AcY2Sb3Pb6O18 (Fm-3m) | ML-r²SCAN shifted to the HSE06 gap | lowest photon energy with direct absorption coefficient α_dir ≥ 10 μm⁻¹ 4.31 eV
Mg-Pt-Ir-Au compound Mg8PtIr3Au4 (R-3m) | ML-r2SCAN | reflectivity at 550 nm 65.9 %